Q: What does ML-r2SCAN+rVV10 with HSE06 band edges give for CoAl(110) on SrF2(110) (fluorite structure)?
A: The n-type Schottky barrier height is 3.42 eV.

Q: What does ML-r2SCAN+rVV10 with HSE06 band edges give for a Ni (111) coating on La2O3 (0001)?
A: The n-type Schottky barrier height is 2.14 eV.

Q: What does ML-r2SCAN+rVV10 with HSE06 band edges give for an Au (111) coating on MgCO3 (10−14)?
A: The n-type Schottky barrier height is 3.50 eV.

Q: What does ML-r2SCAN+rVV10 with HSE06 band edges give for a Cr (110) coating on Al2SiO5 (101)?
A: The n-type Schottky barrier height is 2.60 eV.

Task: estimate the ML-r2SCAN+rVV10 with HSE06 band edges result for a Pb (111) coating on ZnTiO3 (0001).
Answer: n-type Schottky barrier height 1.83 eV

Q: What does ML-r2SCAN+rVV10 with HSE06 band edges give for a Nb (110) coating on V2O5 (001)?
A: The n-type Schottky barrier height is 0.35 eV.

Task: estimate the ML-r2SCAN+rVV10 with HSE06 band edges result for a CuAu (101) coating on MgF2 (100).
Answer: n-type Schottky barrier height 2.98 eV

Q: What does ML-r2SCAN+rVV10 with HSE06 band edges give for Re(0001) on CeO2(110) (fluorite structure)?
A: The n-type Schottky barrier height is 0.71 eV.

Task: estimate the ML-r2SCAN+rVV10 with HSE06 band edges result for a W (110) coating on MgWO4 (−111).
Answer: n-type Schottky barrier height 0.84 eV

Q: What does ML-r2SCAN+rVV10 with HSE06 band edges give for a NiAl (110) coating on LaGaO3 (120)?
A: The n-type Schottky barrier height is 2.13 eV.

Task: estimate the ML-r2SCAN+rVV10 with HSE06 band edges result for a Re (0001) coating on MoO3 (100).
Answer: n-type Schottky barrier height 0.40 eV

Q: What does ML-r2SCAN+rVV10 with HSE06 band edges give for an Au (111) coating on Mg-terminated KMgF3 (001)?
A: The n-type Schottky barrier height is 5.48 eV.

Q: What does ML-r2SCAN+rVV10 with HSE06 band edges give for Ti(0001) on Al-ended LiAlO2(101) (γ-LiAlO2 structure)?
A: The n-type Schottky barrier height is 2.33 eV.

Q: What does ML-r2SCAN+rVV10 with HSE06 band edges give for Al3Sc(111) on KBr(110) (rock salt structure)?
A: The n-type Schottky barrier height is 2.11 eV.

Task: estimate the ML-r2SCAN+rVV10 with HSE06 band edges result for a Fe (110) coating on Mg2SiO4 (100).
Answer: n-type Schottky barrier height 3.05 eV

Task: estimate the ML-r2SCAN+rVV10 with HSE06 band edges result for a Ni (111) coating on NaCl (001).
Answer: n-type Schottky barrier height 2.73 eV

Q: What does ML-r2SCAN+rVV10 with HSE06 band edges give for a Cu (111) coating on InTaO4 (−111)?
A: The n-type Schottky barrier height is 2.09 eV.

Q: What does ML-r2SCAN+rVV10 with HSE06 band edges give for Pt(001) on KCl(001) (rock salt structure)?
A: The n-type Schottky barrier height is 3.32 eV.

Q: What does ML-r2SCAN+rVV10 with HSE06 band edges give for Bi(0001) on Sr-ended SrHfO3(101) (orthorhombic perovskite structure)?
A: The n-type Schottky barrier height is 3.53 eV.

Q: What does ML-r2SCAN+rVV10 with HSE06 band edges give for Sb(0001) on LaAlO3(10−10) (rhombohedral perovskite structure)?
A: The n-type Schottky barrier height is 2.23 eV.

Q: What does ML-r2SCAN+rVV10 with HSE06 band edges give for a Sb (0001) coating on LiF (110)?
A: The n-type Schottky barrier height is 6.35 eV.

Task: estimate the ML-r2SCAN+rVV10 with HSE06 band edges result for a Sb (0001) coating on Sr-terminated SrZrO3 (101).
Answer: n-type Schottky barrier height 3.15 eV

Task: estimate the ML-r2SCAN+rVV10 with HSE06 band edges result for Rh(111) on Li3PO4(010) (lithiophosphate structure).
Answer: n-type Schottky barrier height 4.51 eV

Q: What does ML-r2SCAN+rVV10 with HSE06 band edges give for an Al (111) coating on CaTiO3 (100)?
A: The n-type Schottky barrier height is 0.02 eV.